ML-HSE06 predicts that KYCr2S8 (space group P-3m1, No. 164) has a predicted band gap E_g of 1.0 eV.